formula, symmetry, method, result
orthorhombic Sr2PdAs3, Fmmm, ML-r²SCAN+rVV10, modulus of rigidity 27.7 GPa
Sb (0001)/1L-α-In2Se3 (octahedral In down) junction, -, ML-r²SCAN+rVV10, unrelaxed work of separation W_sep 0.29 J m⁻²